Rough figures, taken from calculations and perturbed at random

Task: estimate the approximate HSE06 result for a P_N substitution in wurtzite GaN.
Answer: thermodynamic charge transition level (+1/0) from the valence band 0.11 eV

Task: estimate the approximate HSE06 result for Hf on Al's site next to N on O's site in θ-Al2O3.
Answer: thermodynamic charge transition level (0/-1) from the valence band 6.45 eV

Q: What does approximate HSE06 give for N on O's site next to Sn on Hf's site in monoclinic HfO2 (P21/c) (remark: the host may rearrange around N_O–Sn_Hf(+5))?
A: The transition level above valence band (+5/+4) is 0.15 eV.

Q: What does approximate HSE06 give for the first-neighbour pair formed by the O monovacancy and substitutional Nb on the Ti site in rutile TiO2 (P42/mnm) (remark: sensitive to the host's soft mode; Nb_Ti–v_O(+3) may not be converged)?
A: The +3/0 ionization level above the VBM is 3.07 eV.

Task: estimate the approximate HSE06 result for the Sb_Ge substitutional defect and interstitial H side by side in rutile GeO2 (P42/mnm) (remark: at or just beyond a band edge in HSE06).
Answer: energy of the +2/0 transition above the valence band top 3.22 eV

Q: What does approximate HSE06 give for C on the N sublattice and substitutional Y on the Al site side by side in wurtzite AlN?
A: The (+3/0) level measured from the valence band maximum is 0.84 eV.

Task: estimate the approximate HSE06 result for the first-neighbour pair formed by Zr at a site normally held by La and one F atom in place of a host O atom in hexagonal La2O3.
Answer: location of ε(0/-1) above the valence band edge 4.26 eV

Task: estimate the approximate HSE06 result for Ga on As's site next to Se on As's site in zinc-blende GaAs (F-43m).
Answer: ε(+1/0) above the valence band maximum 0.22 eV

Q: What does approximate HSE06 give for a complex of substitutional arsenic on the silicon sublattice and a F_C substitution in 4H-SiC (P63mc) (remark: at or just beyond a band edge in HSE06)?
A: The +3/+2 level relative to the VBM is -0.11 eV.

Q: What does approximate HSE06 give for Sn on In's site next to interstitial O in InGaZnO4 (P2/m) (an ordered alloy)?
A: The ε(+2/+1) above the valence band maximum is -0.29 eV.

Q: What does approximate HSE06 give for a nearest-neighbor pair of P in place of one Te atom and a Na_Cd substitution in sphalerite-type CdTe?
A: The -1/-2 level, VBM-referenced is 0.79 eV.

Q: What does approximate HSE06 give for a V_O vacancy beside a F atom occupying an O site in ZrSiO4 (I41/amd)?
A: The ε(-1/-2) above the valence band maximum is 6.29 eV.

Q: What does approximate HSE06 give for Mg at a site normally held by Hf and one Sc atom in place of a host Hf atom on neighbouring sites in HfZrO4 (Pc) (an ordered alloy) (remark: the host may rearrange around Mg_Hf–Sc_Hf(+2); the host may rearrange around Mg_Hf–Sc_Hf(+1))?
A: The (+2/+1) level measured from the valence band maximum is 0.07 eV.

Task: estimate the approximate HSE06 result for C on O's site next to Ge on Si's site in quartz (SiO2) (P3221) (remark: C_O–Ge_Si(+2) has rearranged away from the named sites; C_O–Ge_Si can rearrange into a lower defect).
Answer: location of ε(+2/0) above the valence band edge 2.38 eV

Task: estimate the approximate HSE06 result for the Zn vacancy and a single Ag atom replacing Zn side by side in wurtzite ZnO (P63mc).
Answer: -1/-2 level, VBM-referenced 0.64 eV

Q: What does approximate HSE06 give for interstitial H in C-type Sc2O3?
A: The energy of the +1/-1 transition above the valence band top is 3.57 eV.

Task: estimate the approximate HSE06 result for substitutional N on the O site adjacent to Y substituting for Hf in HfSiO4 (I41/amd) (remark: the host may rearrange around N_O–Y_Hf(+1)).
Answer: ε(+1/0) referenced to the valence band edge 1.52 eV

Task: estimate the approximate HSE06 result for B substituting for Ge paired with a missing Si atom in zinc-blende SiGe (F-43m) (an ordered alloy).
Answer: transition level above valence band (+1/0) -0.57 eV

Task: estimate the approximate HSE06 result for O on N's site next to interstitial H in beta-Si3N4 (remark: the host may rearrange around O_N–H_i(-4); some electrons of O_N–H_i(-4) may be the host's own; O_N–H_i(-4) may not be converged).
Answer: ε(-2/-4) referenced to the valence band edge 5.69 eV

Q: What does approximate HSE06 give for a vacancy of B next to a vacancy of N in hexagonal BN?
A: The 0/-1 ionization level above the VBM is 2.37 eV.

Task: estimate the approximate HSE06 result for a complex of C at an O site and a H interstitial in cubic In2O3 (remark: the host may rearrange around C_O–H_i(+3)).
Answer: +3/+1 level, VBM-referenced 2.54 eV

Task: estimate the approximate HSE06 result for In on the Sn site beside Al replacing a Sn atom in rutile SnO2 (P42/mnm).
Answer: transition level for 0/-1 relative to the VBM 0.46 eV

Q: What does approximate HSE06 give for N on O's site next to a vacancy of La in rhombohedral LaAlO3?
A: The transition level above valence band (+2/+1) is 1.23 eV.

Q: What does approximate HSE06 give for Sb on Si's site next to interstitial Si in silicon (remark: Sb_Si–Si_i(+1) is lower with its parts further apart)?
A: The thermodynamic +2/+1 level above the valence band is 0.47 eV.